Within ML-r²SCAN+rVV10, a (1 0 -1) slab of monoclinic Sc2NiN in P21/m, #11 is found to have a surface energy σ of 1.52 J m⁻².